Estimates, from a fitted model

compound | ML-estimated modulus of compression [GPa]
Ho2Si4Sb6C 61
IrCr2 255
PrCsSe2 35.6
HgS0.63Se0.37 56
Hf2AsN 188
In0.539Nb0.9Ta2.1Te4 61
Cu2FO3 73
H2OsO3 100
ScErO3 177
Ta0.3Nb0.7C 312
Mn2.96Fe0.04O4 161
Ba0.92Ni4Sb4.98Sn7.02 84
Hf0.25Ce0.75C0.97 115
V2.3In0.7O5 196
YS2 (yttrium disulfide) 84
TlFeMoSe4 22.5
ZnRb2Se2 22.4
MnAsSe3 32.6
Na2Mo2O7 (disodium dimolybdate) 42.5
Ir0.8Cr0.2O2 289
Ag2NiFePO6 111
Mn3SiN 142
Cd3La2P4 62
Fe0.94Ni0.06S1.33 (C2/m, No. 12) 66
SSiO4 26.1
Ru3Co2O9 210
MnGeO6H6 (P42/n, No. 86) 64
Rb2PtBr6 13.9
LaMn10Si2B4C6 177
Si4Ir3 213
FeV2NbEu2O12 118
Na3SiNO3Cl6 15.6